Note: every value here is a machine-learned estimate of the named method's result; none was calculated or measured. Some random noise has been added.

In the ML-estimated hybrid DFT (HSE06) description of interstitial Fe neighboring Nb at a substitutional site in diamond-cubic Ge (Fd-3m), the association energy (isolated defects minus complex) for neutral defects is 1.5 eV.
In the ML-estimated hybrid DFT (HSE06) description of a nearest-neighbor Zr_Si–Nb_i pair in zinc blende Si0.5Ge0.5 (an ordered alloy), the binding energy E_b for neutral defects (isolated defects minus complex) is 1.42 eV.
For In on Ge's site next to W on Ge's site in diamond-cubic Ge (Fd-3m), ML-estimated hybrid DFT (HSE06) gives the association energy (positive means attraction) for neutral defects as -0.5 eV.
ML-estimated hybrid DFT (HSE06) puts the Eb (positive = bound) for neutral pair from neutral constituents for a Mn atom occupying a Si lattice site next to a Nb atom occupying a Ge lattice site in zinc-blende SiGe (No. 216, an ordered alloy) at 2.88 eV.
ML-estimated hybrid DFT (HSE06) predicts the total neutral-cluster binding energy for the vacancy-dopant cluster Zn3NV in diamond cubic silicon to be 7.3 eV.
Next is the nickel-silver pair (Ni(Ge)–Ag(Ge)) in α-germanium, where ML-estimated hybrid DFT (HSE06) puts the pair binding energy for neutral pair from neutral constituents (energy released on pairing) at about 0.4 eV.
With ML-estimated hybrid DFT (HSE06), the E_bind (neutral pair from neutral constituents, energy released on pairing) for the (Au_{i} + Ag_{Si}) complex in diamond cubic silicon is 1.9 eV.
Next is the In(Si)-Ba(Si) complex in Si-I, where ML-estimated hybrid DFT (HSE06) puts the complex binding energy (neutral defects, positive means attraction) at 0.8 eV.
For reference, the ML-estimated hybrid DFT (HSE06) E$_{b}$ for neutral pair from neutral constituents (> 0 is attractive) for Nb$_{Ge}$-N$_{Si}$ in zinc-blende SiGe (an ordered alloy) is 2.2 eV.
Method: ML-estimated hybrid DFT (HSE06); property: association energy (energy cost of separating the pair) for neutral pair from neutral constituents; structure: substitutional zinc next to tungsten in an interstitial position in diamond cubic elemental silicon; value: 2.0 eV.
The ML-estimated hybrid DFT (HSE06) interstitial-to-cluster binding energy for an extra Cu atom between lattice sites bound to a complex of one vacancy and one Be on adjoining lattice sites in Si-I (remark: all defects neutral) is 3.4 eV.
According to ML-estimated hybrid DFT (HSE06), the interstitial trapping energy (energy before capture minus energy after, neutral charge states throughout) for α-germanium containing an interstitial Zn atom attached to a complex of one vacancy and one N on adjoining lattice sites equals 4.3 eV.
